Mg3ZnO4 [Pm-3m], Ho on Zn's site
functional: ML-HSE
remark: further charges may be stable; 4f levels left out
donor level (1+/0) above Ev: 4.1 eV

Ba2SiP4-oP56
functional: ML-r2SCAN and r2SCAN+rVV10
static dielectric constant ε0: 15

Ru(10-10)/1L HfS2 junction
functional: ML-r2SCAN+rVV10
Wad (unrelaxed): 2.1 J/m²

Mg5Ag4Au [P4/mmm]
functional: ML-r²SCAN
formation energy: -0.3 eV per atom